Surrogate-model predictions

alpha-quartz SiO2, Mg at a Si site beside Ag in place of one Si atom | ML-estimated HSE06 (remark: shallow levels aren't counted) | depth of the -3/-4 level below the CBM: 2.97 eV
Hf0.5Zr0.5O2 in hafnia's polar orthorhombic form, with Hf and Zr in alternate (001) planes, nearest-neighbour configuration of one Ga atom in place of a host Hf atom and Fe at a site normally held by Hf | ML-estimated HSE06 (remark: shallow levels aren't counted) | transition level above valence band (+2/+1): 0.4 eV
baddeleyite-type HfO2, Y_Hf-K_i pair | ML-HSE06 (remark: shallow levels aren't counted) | E(+1/0) − E_VBM: 0.3 eV
zincite (ZnO), B_Zn-Cu_Zn complex | ML-estimated HSE06 | neutral complex dissociation energy: 0.51 eV
hexagonal La2O3 (P-3m1), Zr_La-Co_i pair | estimated HSE06 | binding energy (positive if they attract) (Zr_La(+1) + Co_i(+1) → Zr_La–Co_i(+2)): 0.35 eV
β-Si3N4, hydrogen interstitial beside zirconium in place of one silicon atom | ML-estimated HSE06 | fixed-charge binding energy for Zr_Si(-2) + H_i(-1) → Zr_Si–H_i(-3): -0.15 eV
BN (F-43m), interstitial I atom in the -1 charge state, zinc-blende | ML-predicted HSE06 | kinetic barrier to long-range diffusion: 2.82 eV
orthorhombic Si2N2O, As atom at an interstitial site in the 0 charge state | estimated r2SCAN | rate-limiting migration barrier: 0.77 eV